Al6MoO12 (01-12) (space group #148) was studied in ML-r2SCAN, where its surface energy σ equals 1.5 J/m2.
Within ML-r2SCAN, GaGeNiRu (space group #216) is found to have a bulk modulus K of 197 GPa.